ML-r2SCAN predicts that Cu2Zn8USc3Ge4 (Pmma) has a resistivity times mean free path along worst axis of 62 ×10⁻¹⁶ Ω m².
ML-r2SCAN predicts that PtBaSi2 (Pmmn) has a states at Fermi level with spin-orbit coupling of 0.332 per eV per atom.
ML-r2SCAN gives Ga2InMgBa (I-4m2) a resistivity times mean free path along worst axis of 28.3 ×10⁻¹⁶ Ω m².
ML-r2SCAN+rVV10 gives IrBiGa3 (P63/mmc) an elastic constant (C11) of 145 GPa.
ML-r2SCAN predicts that Ni10Ca2P3N3 (P-4m2) has an elastic constant (C44) of 71.3 GPa.
ML-r2SCAN predicts that Sn2AlAu3 (Pm) has an absorption of a small sphere in water (400 to 700 nm) of 9.5 μm²/μm³.
ML-r2SCAN gives Hf3Cu5TeIr (P-42m) a rms Fermi velocity of 3.39 ×10⁵ m/s.
ML-r2SCAN shifted to the HSE06 gap gives K3BiO3 (P-1) a Abbe number of 19.3.
ML-r2SCAN gives BiPd6Ba2Sb (C2/m) an elastic constant (C33) of 108 GPa.
ML-GW (G₀W₀@r2SCAN) predicts that Na6Mg4SiAg2Ge3O16 (P-1) has an estimated band gap with spin-orbit coupling of 4.45 eV.
ML-PBEsol predicts that V5Cu (P4/mmm) has a net magnetic moment of 0.000 μB per atom.
ML-DD-r2SCANH with spin-orbit coupling predicts that MgHgCa2S4 (I-4) has an excess of the least direct gap over the band gap by DD-r2SCANH of 0.017 eV.